Surrogate-model predictions.

According to an ML model of a dielectric-dependent hybrid + SOC, the β-(Al$_{0.75}$Ga$_{0.25}$)$_{2}$O$_{3}$/β-Al$_{0.5}$In$_{0.5}$GaO$_{3}$ heterojunction (substrate: β-Sc$_{0.5}$In$_{0.25}$Ga$_{1.25}$O$_{3}$(010)) (remark: this method failed a lab check) has an electron barrier from β-Al$_{1.5}$Ga$_{0.5}$O$_{3}$ into β-Al$_{0.5}$In$_{0.5}$GaO$_{3}$ of -1.48 eV. At the ML-r2SCAN level, monoclinic Cr$_{6}$MnS$_{3}$(131) (C2/m) shows an E$_{surf}$ of 0.82 J m-2. At the ML-r2SCAN level, cubic AsAu$_{4}$GeMg$_{4}$ (Fm-3m) shows a predicted band gap E$_{g}$ of 0.00 eV. At the ML-r2SCAN+rVV10 with HSE06 band edges level, a Na monovacancy in triclinic H$_{6}$IrNa$_{3}$ (P-1) (remark: further charges may be stable) shows a (0/-) level relative to the valence band maximum of 1.69 eV. According to ML-r2SCAN+rVV10 with HSE06 band edges, Cu on the In site in rhombohedral AsInTeZn (R3m) (remark: further charges may be stable) has a (0/-) level relative to the valence band maximum of 0.11 eV. At the ML-r2SCAN+rVV10 level, Pt(111) on PbF2(110) (fluorite structure) (remark: this method failed a lab check) shows an ideal work of separation of 0.67 J m-2. At the ML-r2SCAN level, Mn4Nb10AlSi9 (R3) shows a shear modulus of elasticity of 110 GPa. According to ML-r2SCAN, monoclinic C$_{4}$N$_{5}$Rb (P2$_{1}$/c) has an E$_{f}$ of 0.12 eV/atom. According to ML-r2SCAN, crystalline Au$_{3}$TaC$_{4}$ in contact with amorphous alumina, with 2 interfacial O atoms per nm² (remark: a learned potential made the glass; this method failed a lab check) has an effective metal work function of 4.70 eV. At the ML-r2SCAN with HSE06 band edges level, Zn on the Cu site in monoclinic Cu$_{2}$HfS$_{2}$Se (C2/m) (remark: further charges may be stable) shows a (+/0) level relative to the valence band maximum of 1.43 eV. At the ML-r2SCAN and HSE06 level, TlAs3O9 (P-1) shows an ε(0) of 9.0. According to ML-r2SCAN, orthorhombic AsLiSr(210) (Pnma) has an IP of 3.90 eV. According to ML-DD-RSH-CAM, O vacancy in Li4Mo6H2O21 (P2/m) (remark: further charges may be stable) has a (+/0) level relative to the valence band maximum of 5.03 eV. At the ML-r2SCAN+rVV10 level, NaInHfCl6 (P-31c) shows a predicted band gap E$_{g}$ of 2.88 eV. According to ML-r2SCAN, cubic CdCo$_{3}$N (Pm-3m) has a shear modulus of elasticity of 99 GPa. According to ML-r2SCAN, Zr12Mo3W (Cmcm) has a bulk modulus K of 116 GPa. According to ML-r2SCAN+rVV10, cubic LiNiScSn (F-43m) has a predicted band gap E$_{g}$ of 0.51 eV. At the ML-r2SCAN+rVV10 with HSE06 band edges level, As on the Se site in orthorhombic AgRbSe$_{4}$ (P2$_{1}$2$_{1}$2$_{1}$) (remark: further charges may be stable) shows a (0/-) level relative to the valence band maximum of 1.05 eV. According to ML-r2SCAN, crystalline molybdenum monocarbide in contact with amorphous hafnium silicate, with 7 interfacial O atoms per nm² (remark: a learned potential made the glass; this method failed a lab check) has an effective metal work function of 4.86 eV. According to ML-RPBE, orthorhombic Ga$_{5}$Ni$_{4}$Sc$_{2}$Zn$_{5}$(102) (Pmmm) has an E$_{ads}$(S) from RPBE of -1.97 eV. At the ML-HSE06 + SOC level, the silicon/SiGe (Ge content 6.25%) heterojunction (substrate: Ge(110)) (remark: this method failed a lab check) shows a hole barrier from Si into Si$_{0.9375}$Ge$_{0.0625}$ of -0.04 eV. At the ML-HSE06 level, monoclinic LiO$_{6}$PrRaTe (Cm) (remark: 4f levels left out) shows a predicted band gap E$_{g}$ of 4.91 eV. At the ML-r2SCAN+rVV10 level, a Cu$_{3}$Sn(100) [Pmmn]/Ba$_{2}$ZrO$_{4}$(001) [I4/mmm] stack (remark: this method failed a lab check) shows an ideal work of separation of 0.81 J m-2. At the ML-r2SCAN+rVV10 level, In-Hf-Sn-Zr-O glass (cation ratio In:Hf:Sn:Zr = 41:23:22:14) (remark: a learned potential made the glass) shows a dens. of 7.20 g/cm3. According to ML-r2SCAN+rVV10 with HSE06 band edges, a ruthenium(11-20) contact to ML germanium monosulfide (remark: this method failed a lab check) has an E$_{c}$ − E$_{F}$ at the interface of 0.91 eV. According to ML-r2SCAN, Se-S-Ge glass (10 at.% S and 6 at.% Ge, balance Se) (remark: a learned potential made the glass) has a low-frequency dielectric constant of 7.6. At the ML-r2SCAN+rVV10 level, orthorhombic FrHgNaSe$_{2}$ (Cmme) shows a bulk modulus K of 18.7 GPa. According to ML-r2SCAN+rVV10, a niobium nitride (100) contact to ML tin diselenide has an unrelaxed W$_{sep}$ of 2.34 J m-2. At the ML-r2SCAN+rVV10 level, triclinic CdCu$_{2}$Ge$_{8}$ (P1) shows a shear modulus of elasticity of 37.7 GPa. At the ML-r2SCAN+rVV10 level, a palladium(100) contact to ML zirconium nitride chloride shows an unrelaxed W$_{sep}$ of 0.57 J m-2. At the ML-r2SCAN level, C5H7ClN2O3S (P21/c) shows an ion-clamped dielectric constant (r²SCAN) of 2.78. According to ML-HSE06, GaO2F (R3m) has a predicted band gap E$_{g}$ of 4.40 eV.